# Approximate values from a learned model for known or invented materials

Fe4IrPt (F-43m) was studied in ML-DFT-r2SCAN, where its plasma frequency equals 4.4 eV.

Within ML-DFT-r2SCAN, Cr6RhGe2 (P-62m) is found to have a plasma frequency of 2.2 eV.

Within ML-r2SCAN+rVV10, holmium antimonide (Fm-3m) is found to have a plasma frequency of 2.5 eV.

Y4Sc2Ga12Ni2Sb9Rh (P3) was studied in ML-DFT-r2SCAN, where its plasma frequency equals 2.1 eV.